Surrogate-model predictions

With ML-estimated hybrid DFT (HSE06), we obtain for zirconium diffusing interstitially in zinc-blende AlAs in F-43m, #216 (+1 charge state) a migration barrier of 2.21 eV. With ML-hybrid DFT (HSE06), we obtain for Pd migration by the interstitial mechanism in Si in Fd-3m (diamond-cubic, charge +2) a migration barrier of 0.64 eV. With surrogate hybrid DFT (HSE06), we obtain for indium diffusing interstitially in tetragonal O2Zr in P42/nmc, #137 (+1 charge state) a migration barrier of 1.43 eV. Calculations on selenium diffusing interstitially in polar orthorhombic HfO2 in Pca21, #29 (+2 charge state) with ML-estimated hybrid DFT (HSE06) yield a migration barrier of 1.44 eV. With ML-DFT (r2SCAN), we obtain for diffusion of germanium-site gallium via germanium vacancies in rutile GeO2 in P42/mnm, #136 (-5 charge state) a migration barrier of 2.5 eV. With ML-predicted DFT (r2SCAN), we obtain for tungsten diffusing interstitially in zinc-blende SZn in F-43m, #216 (neutral) a migration barrier of 1.24 eV. Calculations on nitrogen diffusing interstitially in rhombohedral AlLaO3 in R-3c, #167 (+3 charge state) with estimated hybrid DFT (HSE06) yield a migration barrier of 1.57 eV. With ML-hybrid DFT (HSE06), we obtain for Sr migration by the interstitial mechanism in Si3N4 in P63/m (β-phase, charge +2) a migration barrier of 0.24 eV. Calculations on diffusion of boron-site sodium via boron vacancies in zinc-blende AsB in F-43m, #216 (+1 charge state) with ML-DFT (r2SCAN) yield a migration barrier of 3.65 eV. With surrogate hybrid DFT (HSE06), we obtain for zinc diffusing interstitially in 3C-CSi in F-43m, #216 (neutral) a migration barrier of 1.45 eV. With surrogate DFT (r2SCAN), we obtain for niobium diffusing interstitially in zinc-blende CdTe in F-43m, #216 (+4 charge state) a migration barrier of 1.37 eV. Calculations on hafnium diffusing interstitially in rutile O2Sn in P42/mnm, #136 (+2 charge state) with ML-hybrid DFT (HSE06) yield a migration barrier of 1.86 eV.